Machine-learning estimates, not calculations

tetragonal V8N (100) on top of orthorhombic LiB3O5 (100) by surrogate r²SCAN+rVV10 (remark: this method failed a lab check: work of separation) -> ideal work of separation (W_sep) 1.71 J m-2
hexagonal Re (0001) on top of orthorhombic BaCO3 (001) by surrogate r²SCAN+rVV10 (remark: this method failed a lab check: work of separation) -> ideal work of separation (W_sep) 0.36 J m-2
cubic LaRh2 (110) on top of cubic LaMg3 (100) by surrogate r²SCAN+rVV10 -> ideal work of separation (W_sep) 2.88 J m-2
orthorhombic Ag3Sn (100) on top of orthorhombic RuGa2 (111) by surrogate r²SCAN+rVV10 (remark: this method failed a lab check: work of separation) -> ideal work of separation (W_sep) 1.76 J m-2
Pm-3n Mo3Si(100) on I-42d CuBSe2(110) by surrogate r²SCAN+rVV10 (remark: this method failed a lab check: work of separation) -> ideal work of separation (W_sep) 2.13 J m-2
cubic RuAl (100) on top of cubic Nb (100) by surrogate r²SCAN+rVV10 -> ideal work of separation (W_sep) 5.91 J m-2
orthorhombic Ga (111) on top of cubic Al (111) by surrogate r²SCAN+rVV10 -> ideal work of separation (W_sep) 1.59 J m-2
cubic NbIr3 (110) on top of tetragonal Sn (100) by surrogate r²SCAN+rVV10 -> ideal work of separation (W_sep) 3.77 J m-2
hexagonal Ti3SiC2 (0001) on top of trigonal Ge2As2Te5 (0001) by surrogate r²SCAN+rVV10 (remark: this method failed a lab check: work of separation) -> ideal work of separation (W_sep) 2.59 J m-2
monoclinic ZrSe3 (001) on top of tetragonal CuAlSe2 (110) by surrogate r²SCAN+rVV10 -> ideal work of separation (W_sep) 0.39 J m-2
hexagonal NdGa2 (10-12) on top of cubic Ca4Al6O13 (100) by surrogate r²SCAN+rVV10 (remark: this method failed a lab check: work of separation) -> ideal work of separation (W_sep) 1.59 J m-2
orthorhombic Pd2B (010) on top of tetragonal TaBO4 (110) by surrogate r²SCAN+rVV10 (remark: this method failed a lab check: work of separation) -> ideal work of separation (W_sep) 0.92 J m-2
cubic HfC (100) on top of cubic ThTe (110) by surrogate r²SCAN+rVV10 -> ideal work of separation (W_sep) 1.6 J m-2
tetragonal Zr3Si (100) on top of cubic NdCd (100) by surrogate r²SCAN+rVV10 -> ideal work of separation (W_sep) 2.84 J m-2
cubic KCl (110) on top of cubic RuTe2 (110) by surrogate r²SCAN+rVV10 -> ideal work of separation (W_sep) 0.51 J m-2
P42/mnm RuO2(100) on F-43m CdTe(111)A by surrogate r²SCAN+rVV10 (remark: this method failed a lab check: work of separation) -> ideal work of separation (W_sep) 0.92 J m-2
P213 PtAl(110) on R-3m PtCoO2(0001) by surrogate r²SCAN+rVV10 -> ideal work of separation (W_sep) 4.94 J m-2
I-42d ZnSnAs2(100) on I-4 ZnIn2Se4(100) by surrogate r²SCAN+rVV10 -> ideal work of separation (W_sep) 1.33 J m-2
hexagonal WN (10-10) on top of cubic PaIr3 (100) by surrogate r²SCAN+rVV10 -> ideal work of separation (W_sep) 2.89 J m-2
tetragonal HgCdTe2 (100) [zincblende (110)] on top of cubic ZnGa2O4 (110) by surrogate r²SCAN+rVV10 -> ideal work of separation (W_sep) 0.61 J m-2
Fm-3m La(111) on I4/mcm TiSb2(110) by surrogate r²SCAN+rVV10 -> ideal work of separation (W_sep) 2.35 J m-2
P63/mmc Ho(0001) on Fm-3m Rb2PtCl6(111) by surrogate r²SCAN+rVV10 (remark: this method failed a lab check: work of separation) -> ideal work of separation (W_sep) 2.08 J m-2
cubic PrCd (110) on top of tetragonal SnO2 (110) by surrogate r²SCAN+rVV10 (remark: this method failed a lab check: work of separation) -> ideal work of separation (W_sep) 2.63 J m-2
Im-3m W(100) on Fm-3m NiSi2(110) by surrogate r²SCAN+rVV10 -> ideal work of separation (W_sep) 4.44 J m-2
hexagonal Lu (10-10) on top of cubic DyH2 (110) by surrogate r²SCAN+rVV10 -> ideal work of separation (W_sep) 1.75 J m-2
orthorhombic W2C (010) on top of trigonal Ta2N (0001) by surrogate r²SCAN+rVV10 -> ideal work of separation (W_sep) 6.03 J m-2
R3m InSe(0001) on Fm-3m Cs2TeBr6(111) by surrogate r²SCAN+rVV10 -> ideal work of separation (W_sep) 0.22 J m-2
tetragonal Zr5Te4 (100) on top of monoclinic Cu2GeSe3 (010) by surrogate r²SCAN+rVV10 (remark: this method failed a lab check: work of separation) -> ideal work of separation (W_sep) 1.13 J m-2
cubic ZrIr3 (110) on top of rhombohedral Ni3S2 (10-11) by surrogate r²SCAN+rVV10 -> ideal work of separation (W_sep) 3.01 J m-2
tetragonal CrO2 (101) on top of orthorhombic PbCl2 (001) by surrogate r²SCAN+rVV10 (remark: this method failed a lab check: work of separation) -> ideal work of separation (W_sep) 0.64 J m-2
cubic BaS (100) on top of cubic YPtSb (110) by surrogate r²SCAN+rVV10 -> ideal work of separation (W_sep) 0.88 J m-2
Pm-3m NbO(110) on Pbcn Rh2S3(010) by surrogate r²SCAN+rVV10 (remark: this method failed a lab check: work of separation) -> ideal work of separation (W_sep) 3.26 J m-2